All values below are estimates from a machine-learned model of what the named method would give, not calculations or measurements. Some random noise has been added.

Note that the estimated HSE06 binding energy (drop in energy from two distant neutral defects to one neutral pair) for a pair of adjacent defects in silicon comprising a monovacancy and Ca at a site normally held by Si is 3.1 eV.
The estimated r2SCAN result for the bulk-to-interface transfer energy (dopant energy at the best interface site minus that in the semiconductor) of Au at an interstitial site at the Pd5B2/Si(111) interface (remark: an idealized interface) is -2.18 eV.
The predicted work of adhesion (energy per area to part the interface into relaxed surfaces, leaving the impurity where the energy is lower) for the Pd(111)-on-Si2N2O(110) (sinoite structure) interface carrying Mg at a coverage of 2/3 ML (remark: not checked against measurements), using estimated r2SCAN, is 1.9 J/m².
Based on estimated r2SCAN, the interfacial segregation energy for a single B interstitial at the PtSi (MnP type)/SiGe(110) interface (remark: an idealized interface) is estimated at -3.4 eV.
Within estimated r2SCAN, the segregation energy per dopant atom for the Mn interstitial where ScIn3 meets Si(001) (remark: an idealized interface) comes to -1.4 eV.
This section concerns the Tl (hcp)/Si(001) interface with Ga occupying one Si site (remark: an idealized interface), whose bulk-to-interface transfer energy (dopant energy at the best interface site minus that in the semiconductor) in estimated r2SCAN is -1.16 eV.
For a system consisting of Fe at an interstitial site as a nearest neighbour of the Zn-on-Ge substitution in Ge, the estimated HSE06 pair binding strength (energy by which the neutral pair lies below its separate neutral constituents) is 1.1 eV.
Applied to the Ta(110)/Co2Si-type Ni2Si(100) interface with 1.3e15 N atoms per square centimetre (remark: not checked against measurements), estimated r2SCAN gives the interfacial work of separation as 1.12 J/m².
The estimated HSE06 functional places the association energy (energy released on pairing, with all species neutral) for the nearest-neighbour configuration of In substituting for Ge and one vanadium atom in place of a host Ge atom in germanium at 0.6 eV.
Note on a single S atom replacing O adjacent to one Ag atom in place of a host La atom in LaAlO3: defect-pair binding energy (all species neutral, positive for attraction) with estimated HSE06 is 1.0 eV.
As for Al at a site normally held by Si at the interface between HfH2 and Si(001) (remark: an idealized interface), the energy of segregation (dopant at the optimal interface site minus dopant in the semiconductor) with estimated r2SCAN comes out at about -1.4 eV.
Going by estimated r2SCAN, the bulk-to-interface segregation energy for the Ag interstitial at the interface of ScIr on Si(111) (remark: an idealized interface) should be -2.3 eV.
For the complex formed when an extra W atom between lattice sites joins the Mg2V cluster in Ge (remark: all defects neutral), we find the estimated HSE06 interstitial trapping energy to be 2.26 eV.
We report the estimated HSE06 neutral complex binding energy for Cd at a site normally held by B paired with La at a site normally held by B at nearest-neighbour distance in cubic BN as 0.17 eV.
